Estimates, from a fitted model

For each compound: ML-estimated band gap [eV]; ML-estimated hardness [GPa]
HoNi0.92Sb0.75P0.25: 0.24, 6.4
In0.6Ga0.4As0.75P0.25: 1.03, 4.96
AsTeRh0.95Ir0.05: 0.68, 10.1
Sb2Se2.77S0.23: 1.16, 0.81
Cu2Sn0.13Si0.87S3: 2.08, 3.75
Fe3 P2 S8: 1.47, 2.66
Na2In2Si0.95Ge0.05S6: 3.30, 2.01
MgSn2(PO5)2 (P21/c): 4.90, 7.6
In1.9Cu0.1Se2.65: 1.39, 1.87
K2 O4 Zn3: 3.38, 3.48
LiMg0.99Ni0.01VO4: 3.20, 6.6
P3 Pr1 Si1 Zn1: 1.06, 6.4
Sr2.8Ba0.2Ti2O5F4: 3.49, 5.6
Nd0.2Ce0.8S2: 1.71, 3.62
La3In5S12: 1.76, 2.76
trigonal SnS1.59Se0.41 (P-3m1): 1.89, 2.07